Please note that all values here are machine-learned estimates of the indicated method's results, not actual calculations or measurements. Some random noise has been added.

Entry for a layer of In(101) on a substrate of rock salt-type NaF(001) with S at 1/2 monolayer coverage sandwiched between them (remark: not checked against measurements): ML-predicted r2SCAN film-substrate work of separation (including relaxation, with the impurity remaining on the surface where it is more stable) = 0.23 J/m2.
We consider a pair of adjacent defects in α-Al2O3 comprising Cl on the O sublattice and a single Hf interstitial, for which the ML-predicted HSE06 pair stabilization energy (energy saved by combining two neutral defects into a neutral complex) is -1.2 eV.
The entry for Ca5Si3 on Ge(001) with interstitial Hf at the interface (remark: an idealized interface) records the ML-predicted r2SCAN segregation energy (energy change on moving the dopant from inside the semiconductor to its most stable interface site) as -3.37 eV.
Going by ML-predicted HSE06, the association energy (energy released on pairing, with all species neutral) for a defect pair in AlN (P63mc) with Re substituting for Al next to a single Se atom replacing N should be about 0.5 eV.
For the bulk-to-interface transfer energy (dopant energy at the best interface site minus that in the semiconductor) for CaAl2 (relaxed from COD 1010450) on Si(111) with one S atom in an interstitial position at the interface (remark: an idealized interface), the ML-predicted r2SCAN value is -4.74 eV.
ML-predicted r2SCAN predicts the segregation energy (energy change on moving the dopant from inside the semiconductor to its most stable interface site) for an extra Cu atom between lattice sites in the interfacial region of amorphous Y2Zr2O7/Si3Ge(001) (remark: an idealized interface; a learned potential made the glass) to be -0.19 eV.
Within the ML-predicted r2SCAN+rVV10 approximation, the relaxed work of separation (impurity left on the energetically preferred surface) for a film of CuAu(101) on ζ-Fe2N-type V2C(110) with 5.5 atoms/nm² of S at the interface (remark: this method has passed no lab check, and failed one on pairs that react) takes the value 0.7 J/m2.
For a system consisting of SiGe, ordered as zinc blende (the real alloy is random) with the Nb_i defect sitting right next to B on the Ge sublattice, the ML-predicted HSE06 association energy (energy released on pairing, with all species neutral) is about 1.27 eV.
The table lists the ML-predicted HSE06 binding energy (cost of moving the two defects far apart, all species neutral) for substitutional Al next to Be at a site normally held by Si in silicon as about 0.67 eV.
What does ML-predicted r2SCAN give for the best-site segregation energy (interface minus semiconductor interior) of Bi substituting for Si at the buried interface of K (bcc)-covered Si(001) (remark: an idealized interface)? about -2.18 eV.
Here the work of separation for RuAl(110) on polar orthorhombic hafnia-type HfO2(210) with F at a dose of 4.4e14 cm^-2 where the two meet (remark: this method failed a lab check: a work of adhesion's change between two substrates) is given by ML-predicted r2SCAN+rVV10 as 1.3 J/m².
ML-predicted HSE06 neutral complex binding energy for an extra Sc atom between lattice sites and a single F atom replacing N on neighbouring sites in BN (P63/mmc): 3.2 eV.
Applied to the S_i defect at the boundary between Si(001) and a film of HfGe (remark: an idealized interface), ML-predicted r2SCAN gives the segregation energy (negative when the best interface site is more stable than a site inside the semiconductor) as -2.6 eV.
The ML-predicted r2SCAN+rVV10 result for the work of separation of Au(111) on Ti-ended Ti2SC(0001) (211 MAX structure) with 8.1 atoms/nm² of C between them (remark: this method has passed no lab check, and failed one on pairs that react) is 1.2 J/m².
For Be(0001) deposited over Cl at a dose of 8.7e14 cm^-2 on B-ended TaB2(0001) (aluminium diboride structure) (remark: this method has passed no lab check, and failed one on pairs that react), the relaxed separation work expected from ML-predicted r2SCAN+rVV10 is about 0.5 J/m².
ML-predicted r2SCAN puts the film-substrate work of separation (including relaxation, with the impurity remaining on the surface where it is more stable) for the Ir(111)/wolframite-type MgWO4(010) stack with 8.0 atoms of Cr per square nanometre between the layers (remark: not checked against measurements) at 1.6 J/m2.
